Estimates for ideal, clean interfaces

Compound; Functional; Remark; Work of interfacial separation [J/m2]
BaSe(100) on an AlF₃(101̄4) substrate; ML-predicted r2SCAN+rVV10; -; 0.47
Pm-3m LiTl(110) on P63/mmc InSe(0001); ML-predicted r2SCAN+rVV10; this method failed a lab check: work of separation; 0.47